Estimated by a model fitted to DFT

[ML-HSE06] monoclinic HfO2 (space group P21/c), Sr on Hf's site next to interstitial vanadium (V, which isn't a vacancy): Eb for Sr_Hf^{2-} + vanadium_i^{3+} → (Sr_Hf–vanadium_i)^{+} (energy released on pairing) = 1.9 eV
[estimated HSE06] monoclinic ZrO2 (space group P21/c), nearest-neighbour configuration of In on the Zr sublattice and a single N atom replacing O: charge-conserving binding energy for In_Zr(-1) + N_O(+4) → In_Zr–N_O(+3) = 1.44 eV
[ML-estimated HSE06] low quartz (SiO2), complex of Al at a Si site and Se at an O site: pair binding energy at total charge 0 = 1.81 eV
[surrogate HSE06] cubic CaF2, Mo_Ca substitution paired with a Cr interstitial: defect-pair binding energy for Mo_Ca(+2) + Cr_i(+3) → Mo_Ca–Cr_i(+5) = -1.84 eV
[ML-predicted HSE06] β-Ga2O3, Nb on Ga's site next to interstitial O: binding energy (attraction positive) for Nb_Ga(+1) + O_i(-1) → Nb_Ga–O_i(0) = 2.4 eV
[ML-HSE06] h-BN (space group P63/mmc), single B atom replacing N directly beside an interstitial Li atom: binding energy (positive if they attract) (B_N(-2) + Li_i(+1) → B_N–Li_i(-1)) = 3.41 eV
[ML-predicted HSE06] rutile GeO2, titanium atom occupying a germanium site beside a Te_O substitution: stabilization energy of the pair in Te_O(0) + Ti_Ge(0) → Te_O–Ti_Ge(0) = 0.05 eV
[ML-estimated HSE06] alpha-Al2O3 (space group R-3c), La at a site normally held by Al adjacent to an extra Cu atom between lattice sites: binding energy (positive if they attract) (between neutral defects) = 0.58 eV
[surrogate HSE06] germanium, O interstitial beside an O atom at an interstitial site: binding energy (positive if they attract) (Fermi level at the valence band's top) = 0.6 eV
[surrogate HSE06] ceria (CeO2), one Mo atom in place of a host Ce atom immediately neighbouring one P atom in place of a host O atom: charge-conserving binding energy for Mo_Ce(+2) + P_O(+1) → Mo_Ce–P_O(+3) = 0.96 eV
[ML-HSE06] B3 AlAs, Ba atom occupying an Al site next to N at an As site: energy lowering upon pairing, Ba_Al(0) + N_As(0) → Ba_Al–N_As(0) = 1.07 eV
[ML-HSE06] 2H-WS2 (space group P63/mmc), Ga on S's site next to Na on W's site: equilibrium binding energy at the conduction band's bottom = -0.36 eV
[estimated HSE06] zinc-blende GaP, interstitial Na next to interstitial O: binding energy (positive if they attract) (Na_i(+1) + O_i(0) → Na_i–O_i(+1)) = 0.3 eV
[estimated HSE06] sphalerite ZnTe, nearest-neighbour configuration of C occupying one Te site and Mg on the Zn sublattice: energy released by the reaction C_Te(-2) + Mg_Zn(0) → C_Te–Mg_Zn(-2) = 0.29 eV
[estimated HSE06] β-Si3N4, one Ga atom in place of a host N atom with Hf substituting for Si as its nearest neighbour: pair binding energy at total charge +1 = 0.77 eV
[ML-HSE06] A-type La2O3, F on O's site next to interstitial Na: energy lowering upon pairing, F_O(-1) + Na_i(+1) → F_O–Na_i(0) = 0.43 eV